Estimates from a network trained on simulations for materials that may not exist (not calculations)

Within ML-r2SCAN+rVV10, amorphous Ta0.71Zr0.29Ox (remark: a learned potential made the glass) is found to have a formation energy of -3.20 eV/atom.

amorphous Al46Ni35Y19 oxynitride with 9% N was studied in ML-r2SCAN+rVV10 (remark: a learned potential made the glass), where its formation energy equals -2.75 eV/atom.

Within ML-r2SCAN+rVV10, amorphous Sb32As10Ge8Te50 (remark: a learned potential made the glass) is found to have a formation energy of 0.04 eV/atom.

amorphous Zn-Ga-In-O (cation ratio Zn:Ga:In = 83:10:7) was studied in ML-r2SCAN+rVV10 (remark: a learned potential made the glass), where its formation energy equals -1.61 eV/atom.

amorphous Al44Sr36La20 oxide was studied in ML-r2SCAN+rVV10 (remark: a learned potential made the glass), where its formation energy equals -3.34 eV/atom.

amorphous Al56Hf23Sr21 oxide was studied in ML-r2SCAN+rVV10 (remark: a learned potential made the glass), where its formation energy equals -3.39 eV/atom.

amorphous Si–S (28 at.% Si and 72 at.% S) was studied in ML-r2SCAN+rVV10 (remark: a learned potential made the glass), where its formation energy equals -0.55 eV/atom.

amorphous Zr0.61Ti0.21Pb0.18Ox was studied in ML-r2SCAN+rVV10 (remark: a learned potential made the glass), where its formation energy equals -3.29 eV/atom.

amorphous SiBTiOx (Si:B:Ti = 76:16:8) was studied in ML-r2SCAN+rVV10 (remark: a learned potential made the glass), where its formation energy equals -2.93 eV/atom.

amorphous gallium zinc indium oxide (Ga0.39Zn0.31In0.3O1.345) was studied in ML-r2SCAN+rVV10 (remark: a learned potential made the glass), where its formation energy equals -1.81 eV/atom.

amorphous silicon zirconium oxide (Zr/(Si+Zr) = 0.03) was studied in ML-r2SCAN+rVV10 (remark: a learned potential made the glass), where its formation energy equals -2.99 eV/atom.

amorphous Ge0.44Zn0.4Mg0.16Ox was studied in ML-r2SCAN+rVV10 (remark: a learned potential made the glass), where its formation energy equals -1.87 eV/atom.

amorphous Zr-Hf-Al-O-N (cation ratio Zr:Hf:Al = 43:38:19, N/(N+O) = 0.07) was studied in ML-r2SCAN+rVV10 (remark: a learned potential made the glass), where its formation energy equals -3.45 eV/atom.

Within ML-r2SCAN+rVV10, amorphous Ba46Zn30Se24 (remark: a learned potential made the glass) is found to have a formation energy of -0.93 eV/atom.

Within ML-r2SCAN+rVV10, amorphous B91H9 at 2.819 g/cm³ (remark: a learned potential made the glass) is found to have a formation energy of 0.28 eV/atom.

amorphous Ga0.64Bi0.26Sn0.1Ox was studied in ML-r2SCAN+rVV10 (remark: a learned potential made the glass), where its formation energy equals -1.82 eV/atom.

amorphous Zr–Mo–W–N (71 at.% Zr, 16 at.% Mo, 3 at.% W and 10 at.% N) was studied in ML-r2SCAN (remark: a learned potential made the glass), where its formation energy equals -0.19 eV/atom.

Within ML-r2SCAN, amorphous W–Mo–N (59 at.% W, 17 at.% Mo and 24 at.% N) (remark: a learned potential made the glass) is found to have a formation energy of 0.14 eV/atom.

Within ML-r2SCAN+rVV10, amorphous La0.55Al0.37Si0.08Ox (remark: a learned potential made the glass) is found to have a formation energy of -3.52 eV/atom.

amorphous SiMgAlOx (Si:Mg:Al = 79:14:7) was studied in ML-r2SCAN+rVV10 (remark: a learned potential made the glass), where its formation energy equals -2.97 eV/atom.

Within ML-r2SCAN+rVV10, amorphous Si0.55Mg0.42Ti0.03Ox (remark: a learned potential made the glass) is found to have a formation energy of -2.98 eV/atom.

Within ML-r2SCAN+rVV10, amorphous La–Zr–Se (32 at.% La, 30 at.% Zr and 38 at.% Se) (remark: a learned potential made the glass) is found to have a formation energy of -1.30 eV/atom.

amorphous Sn–N–H (84 at.% Sn, 10 at.% N and 6 at.% H, density 2.501 g/cm³) was studied in ML-r2SCAN+rVV10 (remark: a learned potential made the glass), where its formation energy equals 0.23 eV/atom.

Within ML-r2SCAN, Cr–Ni–Zr glass (52 at.% Cr, 40 at.% Ni and 8 at.% Zr) (remark: a learned potential made the glass) is found to have a formation energy of 0.21 eV/atom.